Approximate values from a learned model for possibly hypothetical materials (not first-principles results):

ML-HSE06 run on orthorhombic Ca1 Cu1 Lu1 Se3 (Cmcm) finished: electronic dielectric constant = 6.65
ML-r²SCAN run on O solute in Ni at 400 K finished: grain boundary segregation free energy = -1.33 eV
ML-RPBE run on Ca4Hg3Sb (I4/mmm), (100) surface finished: adsorption energy of atomic sulfur at the GGA-RPBE level = -2.07 eV
an ML model of the study of adsorption in HSE06 (starting from r2SCAN's structures) run on hexagonal Tb1 Zr1(0001) surface (P-6m2) finished: oxygen adsorption energy calculated with the HSE06 hybrid functional = -3.40 eV
ML-r²SCAN run on cubic As1 Ni1 Ru1 Zn1 (F-43m) finished: ωp = 5.07 eV
ML-r²SCAN run on orthorhombic Mg3 Ru4 Sc1(112) surface (Pmmm) finished: electron work function = 4.11 eV
ML-r²SCAN run on tetragonal Cu1 Ge2 Ir1 Ti2 (I-42d) finished: estimated Eg = 0.69 eV
ML-r²SCAN run on rhombohedral Cu1 Ga1 La2 O6 (R-3) finished: shear modulus G = 72 GPa